Estimated by a model fitted to DFT

ML-estimated HSE06 run on LiTaO3 (R3c), S on the O site paired with a O vacancy in charge state +2, rhombohedral finished: diffusion barrier = 2.01 eV
ML-estimated r2SCAN run on GaN, substitutional Ni on the Ga sublattice diffusing with a Ga vacancy in the -2 charge state, wurtzite finished: rate-limiting migration barrier = 2.38 eV
ML-predicted r2SCAN run on Ir (Fm-3m), vacancy-mediated Ca diffusion, fcc, on Ir's site, paired with a vacancy of Ir finished: migration enthalpy = 2.63 eV
estimated r2SCAN run on TiO2 (I41/amd), mobile interstitial Co carrying total charge +2, anatase finished: migration barrier = 0.8 eV
surrogate HSE06 run on cuprite Cu2O, interstitial In in charge state +3 finished: long-range migration barrier = 0.53 eV
estimated r2SCAN run on AlAs (F-43m), He migration by the interstitial mechanism, zinc-blende, charge 0 finished: kinetic barrier to long-range diffusion = 0.88 eV
ML-r2SCAN run on HfSiO4, +3 state of substitutional Br on the O sublattice diffusing with a O vacancy, zircon-type finished: hopping barrier for long-range diffusion = 3.01 eV
ML-predicted HSE06 run on BAs, +2 state of interstitially diffusing Ca, zinc-blende finished: migration barrier = 1.97 eV
estimated HSE06 run on zinc-blende ZnS, mobile interstitial Zr [+1] finished: kinetic barrier to long-range diffusion = 1.18 eV
estimated HSE06 run on zinc-blende GaSb, vanadium hopping between interstitial positions, +2 charge state finished: migration barrier = 1.18 eV
surrogate HSE06 run on α-quartz SiO2, diffusing N interstitials carrying total charge +1 finished: migration enthalpy = 1.7 eV
surrogate r2SCAN run on rock-salt TaC, Ga(C) diffusing via V(C) finished: migration barrier = 4.26 eV
surrogate r2SCAN run on Y3Al5O12 (Ia-3d), Lu migration by the interstitial mechanism, garnet, charge +3 finished: migration barrier = 1.49 eV
ML-predicted r2SCAN run on germanium, vacancy-mediated Cl_Ge (V_Ge partner) in the +1 charge state finished: kinetic barrier to long-range diffusion = 1.65 eV
ML-estimated r2SCAN run on La2O3, interstitial Ni atoms in charge state +1, hexagonal finished: migration barrier = 0.67 eV
estimated HSE06 run on C (Fd-3m), migration of interstitial Ag, diamond-cubic, charge +2 finished: rate-limiting migration barrier = 1.69 eV
surrogate HSE06 run on GeO2, Nb_int(+4), rutile finished: hopping barrier for long-range diffusion = 1.62 eV
ML-r2SCAN run on wurtzite BeO, Ru atom at an interstitial site in charge state +1 finished: migration barrier = 1.58 eV
estimated r2SCAN run on CdTe, interstitial P atoms with charge +5, zinc-blende finished: diffusion barrier = 1.6 eV
estimated HSE06 run on Al2O3, Te substituting O and migrating via a O vacancy with charge +2, θ-phase finished: energy barrier for diffusion (excluding formation) = 3.05 eV
ML-r2SCAN run on ZrO2, interstitially diffusing Ta with charge +3, monoclinic finished: migration energy = 2.46 eV
ML-r2SCAN run on NiSi (Pnma), vacancy-mediated Mn_Si (V_Si partner), orthorhombic finished: kinetic barrier to long-range diffusion = 1.75 eV
estimated r2SCAN run on β-Si3N4, Sb in interstitial configuration with charge -1 finished: hopping barrier for long-range diffusion = 0.31 eV
ML-estimated r2SCAN run on InP (F-43m), K_i in the +1 charge state, zinc-blende finished: energy barrier for diffusion (excluding formation) = 1.16 eV
estimated r2SCAN run on monoclinic HfO2, interstitial B atom in the -1 charge state finished: kinetic barrier to long-range diffusion = 1.66 eV
estimated r2SCAN run on SiGe (F-43m), Ru migration by the interstitial mechanism, ordered zinc-blende, charge +1 finished: migration barrier = 0.9 eV
ML-HSE06 run on MgO, Se substituting O and migrating via a O vacancy, q = 0, rock-salt finished: migration barrier = 4.84 eV
ML-predicted r2SCAN run on InGaAs2 (P-4m2), mobile interstitial Ni, q = +2, ordered zinc-blende finished: migration barrier = 0.6 eV
ML-HSE06 run on SnO, diffusing Fe interstitials in charge state +2, tetragonal finished: migration barrier = 0.63 eV
surrogate r2SCAN run on 3C-SiC, diffusing Ni interstitials in charge state +1 finished: migration barrier = 1.88 eV
ML-estimated HSE06 run on AlN, interstitial Ba in charge state +2, wurtzite finished: migration barrier = 1.18 eV
surrogate HSE06 run on zinc-blende GaAs, C_As–V_As complex in charge state -1 finished: migration enthalpy = 2.32 eV